Estimates for ideal, clean interfaces

When a NbSe₂ (0001)/TiRe (111) junction is calculated with ML-estimated r2SCAN+rVV10, the separation work is 2.51 J/m^2.

When P6322 Ni3N(10-11) on Pm-3m Na3OCl(100) is calculated with ML-estimated r2SCAN+rVV10 (remark: this method failed a lab check: work of separation), the separation work is 1.68 J/m^2.

When a SiC (110) [F4̄3m]/RuTe₂ (110) junction is calculated with ML-estimated r2SCAN+rVV10, the separation work is 1.81 J/m^2.

We ran ML-estimated r2SCAN+rVV10 on Pca21 HfO2(110) on P42/nmc ZrO2(100) and found that its separation work is 3.51 J/m^2.

We ran ML-estimated r2SCAN+rVV10 on an Ag (100)/RbAgO (110) junction (remark: this method failed a lab check: work of separation) and found that its separation work is 0.58 J/m^2.

When a PdCu₃ (110)/Rb₂PtS₂ (013) junction is calculated with ML-estimated r2SCAN+rVV10 (remark: this method failed a lab check: work of separation), the separation work is 1.38 J/m^2.

We ran ML-estimated r2SCAN+rVV10 on Pm-3m Ti3AlN(111) on P63/mmc Cr2AlC(0001) and found that its separation work is 5.63 J/m^2.

We ran ML-estimated r2SCAN+rVV10 on a Hf (101̄1)/Si (111) junction (remark: this method failed a lab check: work of separation) and found that its separation work is 3.53 J/m^2.